ML-r2SCAN with hybrid band edges gives 4H-SiC covered by a-Ra₂Al₂O₅ (remark: a learned potential made the glass; this method failed a lab check) an electron barrier height of 0.48 eV. ML-r2SCAN+rVV10 predicts that the Ag (111)/MgB-terminated MgB₂ (101̄4) interface (remark: this method failed a lab check) has an interfacial cleavage energy of 1.87 J/m^2. ML-r2SCAN+rVV10 predicts that amorphous Sr59Co41 oxide (remark: a learned potential made the glass) has a formation energy per atom (E_form) of -2.48 eV atom⁻¹. ML-r2SCAN+rVV10 with HSE06 band edges gives Cl on S's site in Ag2ZnSnSe2S2 [Fmm2] (remark: further charges may be stable) a (0/-1) defect level above the top of the valence band of 0.84 eV. ML-r2SCAN+rVV10 gives the (001) surface of Rb4AgAuSb2 [C2/m] a surface energy σ of 0.31 J/m^2. ML-r2SCAN gives the Co-Cu-Be compound CoCuBe₆ [P2₁2₁2, orthorhombic] a B0 of 152 GPa. ML-r2SCAN+U gives HgMnTeO6 [P312] a G of 41.8 GPa. ML-r2SCAN predicts that a neutral gallium vacancy in Ba-Mg-In-Ga compound BaMgIn₂Ga₂ [P3̄m1, trigonal] (in the gallium-rich limit) has a formation energy E_f of 0.43 eV. ML-r2SCAN, quasi-harmonic to first order predicts that ScFeIr4 [P3m1] has a direction-averaged linear expansion coefficient αL(300 K) computed with the r2SCAN functional of 7.6 ×10⁻⁶ K⁻¹. ML-r2SCAN gives the Hf-Pd-Ga compound HfPd₂Ga₂ [Pmmn, orthorhombic] an electron-phonon resistivity at 300 K of 37.2 uOhm cm. ML-r2SCAN+rVV10 gives ScAgSrTe₂Se [Cmcm, orthorhombic] (for T = 300 K) a κL (isotopically pure) of 1.44 W/(m·K). ML-r2SCAN gives the (101) surface of ThSiSe [I4/mmm] a work function Φ of 4.32 eV. ML-r2SCAN gives Fe₀.₆₉Zr₀.₁₃B₀.₁₈ amorphous alloy (remark: a learned potential made the glass) a formation energy per atom (E_form) of -0.01 eV atom⁻¹. ML-r2SCAN+rVV10 with HSE06 band edges predicts that the MgF₂ (110) [P4₂/mnm]/AgAlTe₂ (101) [I4̄2d] interface has a ΔEv (MgF₂ relative to AgAlTe₂) of -6.21 eV. ML-r2SCAN gives Ac₄S₃Cl₂O₂F₈ [P2₁/m, monoclinic] a hole effective mass mh* of 4.8 m_e. ML-HSE06 + spin-orbit coupling predicts that In0.25Ga0.75As0.3125P0.6875/In0.25Al0.4375Ga0.3125As0.5P0.5 on AlSb(001) (remark: this method failed a lab check) has a ΔEv (In₀.₂₅Ga₀.₇₅As₀.₃₁₂₅P₀.₆₈₇₅ relative to In₀.₂₅Al₀.₄₃₇₅Ga₀.₃₁₂₅As₀.₅P₀.₅) of 0.19 eV. ML-r2SCAN gives SrY₈Mg₃O₁₆ (strontium yttrium magnesium oxide) [P1̄, triclinic] a heat of formation of -3.56 eV atom⁻¹. ML-HSE06 predicts that SrPdO₃ (strontium palladium oxide) [P2₁/m, monoclinic] has an ε_inf of 5.79. an ML model of the study of a defect (r2SCAN+rVV10, against HSE06's band edges) gives oxygen-site carbon in arsenic(V) oxide (As₂O₅) [Pnma, orthorhombic] (remark: further charges may be stable) a defect formation energy at mid-gap under the most favorable growth conditions of 4.68 eV. ML-r2SCAN+rVV10 with HSE06 band edges gives the CdTe (100) [F4̄3m]/LaP (100) [Fm3̄m] interface a ΔEv (CdTe relative to LaP) of -0.24 eV. ML-r2SCAN with HSE06 band edges gives vanadium-site hafnium in Bi₄V₂O₁₁ (bismuth vanadium oxide) [P1̄, triclinic] (growth conditions giving the lowest defect formation energy) (remark: further charges may be stable) a ΔHf (EF = E_VBM + Eg/2) of 0.80 eV. ML-HSE06 gives Cs2PtCa3As [P213] an estimated Eg of 0.00 eV. ML-r2SCAN+rVV10 gives the As (0001)/single-layer PtTe₂ contact an unrelaxed work of adhesion of 0.30 J/m^2. ML-r2SCAN with HSE06's shift gives a-As–Se (40 at.% As and 60 at.% Se) (remark: a learned potential made the glass; this method failed a lab check) an estimated Tauc bandgap Eg of 1.56 eV. ML-HSE06 predicts that zinc-site magnesium in Zn₂TaN₃ (zinc tantalum nitride) [Cmc2₁, orthorhombic] (remark: further charges may be stable) has a (0/-1) defect level above the top of the valence band of 3.57 eV. ML-r2SCAN+rVV10 predicts that the Ta₂O₅ (111) [C2/c]/GdNbO₄ (010) [C2/c] interface (remark: this method failed a lab check) has a work of separation (WoS) of 1.08 J/m^2. ML-r2SCAN+rVV10 with HSE06 band edges predicts that La on Hg's site in HgCdTe2 [P3m1] (in the growth that favours it most) (remark: further charges may be stable) has a ΔHf (EF = E_VBM + Eg/2) of 1.19 eV. ML-r2SCAN+rVV10 gives the (210) surface of Cs2Zr3 [Pnma] a surface energy σ of 0.30 J/m^2. ML-HSE06 + spin-orbit coupling gives ZnS/Zn0.625Mg0.375S on GaAs(001) (remark: this method failed a lab check) a ΔEc (Zn₀.₆₂₅Mg₀.₃₇₅S relative to ZnS) of 0.15 eV. ML-r2SCAN predicts that the (130) surface of Sr-Y-Ni compound SrYNi [Cmcm, orthorhombic] has a work function Φ of 2.78 eV. ML-r2SCAN predicts that Ta₂Si/ZnTe (001) has an interface energy E_int of 1.48 J/m^2. ML-r2SCAN gives Mg₄Ca₄SrBaO₁₀ [P1̄, triclinic] (for T = 300 K) a κL (isotopically pure) of 3.04 W/(m·K).